Crystal & Symmetry & Theory & Bulk modulus −V(∂P/∂V) [GPa] \\
\hline
Ca3Ta2O7 & I4/mmm & ML-r²SCAN & 167 \\
SrNiRhAs$_{2}$ & I-4m2 & ML-r²SCAN & 71 \\